# Values estimated by a neural network for materials that may not exist (not first-principles results)

| crystal | space group | system | theory | remark | result |
|---|---|---|---|---|---|
| Nb₃TiO₆ | R3̄, no. 148 | N atom occupying an O lattice site (N(O)), at the defect's most favorable μ limit | ML-r²SCAN with HSE06 band edges | further charges may be stable | formation energy (EF = Eg/2) 0.94 eV |
| amorphous Si₀.₅₇Ta₀.₄₃O₂.₂₁₅ | - | - | ML-DFT-r2SCAN | a learned potential made the glass | E_form -2.92 eV/atom |
| tetragonal AsCu₃S₄ | - | neutral vacant S site (Va(S)), S-rich chemical potentials | ML-DFT-r2SCAN | - | formation enthalpy 0.93 eV |
| In (001)/1L-BiOI contact | - | - | ML-r²SCAN+rVV10 with HSE06 band edges | this method failed a lab check | electron injection barrier -0.42 eV |